formula  space group  system  theory  remark  result
Im-3m Mo(110) on P-3m1 TiTe2(0001)  -  -  ML-r²SCAN+rVV10  -  interfacial contact potential -0.32 eV
KTlPb2F6  P2/c  -  ML-DFT (r2SCAN)  -  Debye temperature from the first moment of the phonon density of states 292 K
Sr8Au2In  C2/m  -  ML-DFT (r2SCAN)  -  ρ 4.59 g/cm^3
Cr₂GaLi  Fm3̄m  -  ML-DFT (r2SCAN)  -  longitudinal wave velocity 5.43 km/s
ordered YW₀.₅Mo₁.₅  R3̄m  -  ML-DFT (r2SCAN)  -  Debye temperature 295 K
Cu₄Ir₃Mo  P4/mmm  -  ML-DFT (r2SCAN)  -  DOS at the Fermi level 0.70 per eV per atom
Al3Si6Mo3N17  Cm  -  ML-DFT (r2SCAN)  -  bulk/shear modulus ratio 1.59
Lu4MgZn2Sn2Pd  Pmm2  -  ML-DFT (r2SCAN)  -  imaginary dielectric function ε2 (interband only) at 1 eV 28.7
plutonium ditelluride  P4/nmm  -  ML-DFT (r2SCAN)  -  reflectance at 450 nm 30.4 %
yttrium molybdate  R3̄c  -  ML-DFT (r2SCAN)  -  modulus of elasticity in tension 41.3 GPa
YGePd2  Cmcm  -  ML-DFT (r2SCAN)  -  Poisson coefficient 0.335
NiZn₂  I4/mcm  -  ML-DFT (r2SCAN)  -  color coordinate L* 77.1
As₄In₄MgTe  P2/m  In vacancy, growth conditions giving the lowest defect formation energy  ML-r²SCAN+rVV10 with HSE06 band edges  further charges may be stable  ΔEf(q = +1) with the Fermi energy at the VBM 2.11 eV
CrB(010) [Cmcm]/Ca(111) [Fm3̄m] stack  -  -  ML-r²SCAN+rVV10  -  interfacial contact potential 1.46 eV
Ti4Rh3Pd2  P63/mmc  -  ML-DFT (r2SCAN)  -  imaginary dielectric function ε2 (interband only) at 0.5 eV 78
Cr₂GdO₆  P1̄  -  ML-r²SCAN shifted to the HSE06 gap  -  photon energy at which the direct absorption coefficient reaches 1 μm⁻¹ 2.29 eV